{"compound": "bilayer GaGeS", "method": "ML-r2SCAN+rVV10", "remark": "this method failed a lab check", "work of separation [J m⁻²]": 0.25}
{"compound": "amorphous Zn–In–Al–O (36.4 at.% Zn, 6.1 at.% In, 4.7 at.% Al and 52.7 at.% O)", "method": "ML-r2SCAN+rVV10", "remark": "a learned potential made the glass", "modulus of elasticity [GPa]": 96}
{"compound": "amorphous Si87Y13 oxide", "method": "ML-HSE06", "remark": "a learned potential made the glass", "predicted band gap (tail states included) [eV]": 6.1}
{"compound": "AcGaTeO6", "space_group": "P-31c", "system": "(0001) surface, from the bulk band edges", "method": "ML-HSE06", "ionisation energy [eV]": 5.6}
{"compound": "LiCu2VTe4", "space_group": "Ama2, orthorhombic", "system": "neutral copper-site vacancy, Cu-rich", "method": "ML-r2SCAN", "ΔEf [eV]": 1.0}
{"compound": "Pnnm RuP2(101) on R-3m Bi2Te2S(0001)", "method": "ML-r2SCAN+rVV10 with HSE06 band edges", "barrier height for holes going from RuP2 to Bi2Te2S [eV]": 0.3}
{"compound": "Pmn21 Te2SO7(110) on R-3m KLuS2(0001), fit 2", "method": "ML-r2SCAN+rVV10 with HSE06 band edges", "barrier height for holes going from Te2SO7 to KLuS2 [eV]": -2.7}
{"compound": "Li2GeN2", "space_group": "I-42d, tetragonal", "method": "ML-r2SCAN", "shear modulus [GPa]": 82}
{"compound": "amorphous P38Al34In18Pt10 oxide", "method": "ML-r2SCAN with HSE06's shift", "remark": "a learned potential made the glass; this method failed a lab check", "predicted Tauc optical gap [eV]": 4.7}
{"compound": "Ba2PdPuO6", "space_group": "R-3, rhombohedral", "system": "(11-20) slab, from the bulk band edges", "method": "ML-HSE06", "ionisation energy [eV]": 6.2}
{"compound": "Ba2CaMgSn2", "space_group": "Cmcm, orthorhombic", "method": "ML-PBEsol with spin–orbit coupling", "ρ(300 K) [μΩ cm]": 114}
{"compound": "amorphous Ge56Ga6Se38", "method": "ML-r2SCAN+D3", "remark": "a learned potential made the glass", "formation energy per atom (ΔEf) [eV/atom]": -0.1}